These calculated values have been blurred a little, so none is exact

- SiGe, Li on interstitial sites with charge +1, ordered zinc-blende: approximate HSE06 migration energy (in all three dimensions) 0.39 eV
- wurtzite ZnO, Ag on the Zn site paired with Mg at a Zn site: approximate HSE06 complex binding energy for total charge -1 -0.02 eV
- wurtzite AlN, 1NN complex of one Ca atom in place of a host Al atom with a vacant N site: approximate HSE06 binding energy (positive if they attract) (Ca_Al(-1) + v_N(0) → Ca_Al–v_N(-1)) 1.34 eV
- diamond cubic Si [Fd-3m], complex of S in place of one Si atom and Sn in place of one Si atom: approximate HSE06 binding energy (positive if they attract) (S_Si(+2) + Sn_Si(0) → S_Si–Sn_Si(+2)) 0.69 eV
- monoclinic HfO2, complex of Lu in place of one Hf atom and Nb replacing a Hf atom: approximate HSE06 fixed-charge binding energy for Lu_Hf(-1) + Nb_Hf(+1) → Lu_Hf–Nb_Hf(0) 1 eV
- hafnon (HfSiO4), one La atom in place of a host Hf atom immediately neighbouring the O monovacancy: approximate HSE06 binding energy of the -2 complex 0.39 eV
- bulk 2H-WSe2, N on Se's site next to O on Se's site: approximate HSE06 defect-pair binding energy for N_Se(0) + O_Se(0) → N_Se–O_Se(0) 0.58 eV
- wurtzite GaN, C occupying one Ga site with the F_i defect as its nearest neighbour: approximate HSE06 (remark: C_Ga–F_i can rearrange into a lower defect; F_i can rearrange into a lower defect) pair binding energy for a Fermi level at mid-gap 1.91 eV